* tetragonal AlInP2 (112) [zincblende (110)]/orthorhombic Sb2Se3 (100) interface: ML-r2SCAN+rVV10 (remark: this method failed a lab check) ideal work of separation 0.39 J/m2
* monolayer antimonene on Pb(111): ML-r2SCAN+rVV10 with HSE06 band edges (remark: this method failed a lab check) Ec − EF at the interface 0.64 eV
* BeCr4H8PbNCl5 (Cmc21): ML-r2SCAN+rVV10 CBM effective mass 3.9 mₑ
* Cs3AcHf6Sc2Te12(100) surface (C2/m): ML-r2SCAN surface energy per unit area 0.26 J/m2
* Hf4MoN2 (I4/mmm): ML-r2SCAN estimated E_gap 0.00 eV
* Mo2B on AlAs(001): ML-r2SCAN with HSE06 band edges (remark: this method failed a lab check) Ec − EF at the interface 0.88 eV
* K3NaCa6V2O20 (P-1), Na migration by the vacancy mechanism, charge: 3, path: the easiest: ML-HSE06 on a learned potential's paths diffusion energy barrier 1.03 eV
* cubic YAg (111)/orthorhombic Nb2B3 (010) interface, fit 4: ML-r2SCAN+rVV10 (remark: this method failed a lab check) ideal work of separation 3.15 J/m2
* Fe8O7 (I-4m2): ML-r2SCAN estimated E_gap 0.00 eV
* Sn (100)/PtSi (011): ML-r2SCAN+rVV10 (remark: this method failed a lab check) ideal work of separation 1.50 J/m2
* CsAl2In2BiS10 (P-6m2): ML-HSE06 optical dielectric constant 4.88
* Pt3Sn on AlSb(110): ML-r2SCAN with HSE06 band edges (remark: this method failed a lab check) Ec − EF at the interface 0.99 eV
* crystalline Be3Zr on amorphous HfO2 with 4.5 O/nm² between them: ML-r2SCAN (remark: a learned potential made the glass; this method failed a lab check) effective work function (EWF) 3.59 eV
* β-Ga1.75In0.25O3/β-AlGaO3 heterojunction (substrate: β-In0.25Ga1.75O3(010)): an ML model of a dielectric-dependent hybrid with spin–orbit coupling (remark: this method failed a lab check) valence band offset of β-In0.25Ga1.75O3 with respect to β-AlGaO3 -0.05 eV
* Mo3Pb on amorphous SiO2: ML-r2SCAN (remark: a learned potential made the glass; this method failed a lab check) effective work function (EWF) 4.18 eV
* ordered In0.25Ga0.75N (I41/acd): ML-r2SCAN+rVV10 bulk modulus B0 182 GPa